Surrogate-model predictions

At the ML-estimated HSE06 level, substitutional Be on the Ga site and a vacancy on the Ga sublattice side by side in InGaZnO4 (P2/m) (an ordered alloy) shows an energy released by the reaction Be_Ga(+1) + v_Ga(0) → Be_Ga–v_Ga(+1) of 1.21 eV. According to ML-estimated HSE06, Sb_int, q = +5 in AlN (wurtzite) has an activation energy for migration of 3.31 eV. At the ML-HSE06 level, Ge on Si's site next to interstitial K in β-Si3N4 shows an energy gain upon Ge_Si(-2) + K_i(-1) → Ge_Si–K_i(-3) of 0.23 eV. According to surrogate HSE06, Lu on Zr's site next to interstitial Fe in baddeleyite (ZrO2) has a binding energy, neutral complex from neutral partners of 3.6 eV. At the estimated HSE06 level, the Se_N-Li_i pair in alpha-GaN shows a binding energy (positive if they attract) (Se_N(+1) + Li_i(+1) → Se_N–Li_i(+2)) of -0.35 eV. At the ML-HSE06 level, a complex of a single Mn interstitial and substitutional As on the Si site at nearest-neighbour separation in 4H-SiC shows a binding energy when E_F lies at the valence band's top of -1.22 eV. At the ML-estimated r2SCAN level, S on the O site paired with a O vacancy carrying total charge +2 in ZrSiO4 (I41/amd) (zircon-type) shows a kinetic barrier to long-range diffusion of 2.45 eV. According to ML-predicted HSE06, an extra Mn atom between lattice sites adjacent to F at an interstitial site in monoclinic HfO2 (P21/c) (remark: shallow levels aren't counted) has an energy of the +3/+2 transition above the valence band top of 1.71 eV. At the ML-DFT-HSE06 level, a substitutional S impurity neighboring interstitial vanadium in c-Si shows a binding energy (positive if they attract) (S_Si(0) + vanadium_i(0) → S_Si–vanadium_i(0)) of 1.65 eV. At the estimated HSE06 level, the Cl_i-Na_i complex in litharge-type SnO shows an equilibrium binding energy at the valence band's top of 0.09 eV. At the ML-HSE06 level, Ti on In's site next to W on In's site in bixbyite In2O3 shows a neutral binding energy of -0.51 eV. At the ML-estimated HSE06 level, Te-site As with an adjacent Te vacancy carrying total charge +1 in ZnTe (F-43m) (zinc-blende) shows a migration barrier of 1.55 eV.